Surrogate-model predictions

At the ML-estimated HSE06 level, the Zr_Ga-H_i complex in zinc-blende GaAs (space group F-43m) (remark: shallow levels aren't counted) shows a distance of the +2/0 level below the conduction band of 0.96 eV. According to estimated HSE06, a nearest-neighbor pair of interstitial carbon and hydrogen at a silicon site in diamond cubic Si (space group Fd-3m) (remark: shallow levels aren't counted) has a ε(+1/0) − E_V of 0.12 eV.